Estimated by a model fitted to DFT

At the ML-HSE06 level, the Ge(Al)-Sc(Al) complex in alpha-Al₂O₃ shows an association energy (positive = bound) for neutral pair from neutral constituents of 0.17 eV.

At the ML-estimated HSE06 level, B on Hf's site next to interstitial O in HfZrO4 (Pc) (an ordered alloy) shows an association energy (positive = bound) for (B(Hf)-Oᵢ)[+2] formed from B(Hf)[0] + Oᵢ[+2] of 1.63 eV.

According to ML-HSE06, the B(Hf)-S(O) complex in HfO₂ (#29) has an association energy (positive = bound) for (B(Hf)-S(O))[-1] formed from B(Hf)[-1] + S(O)[0] of 1.95 eV.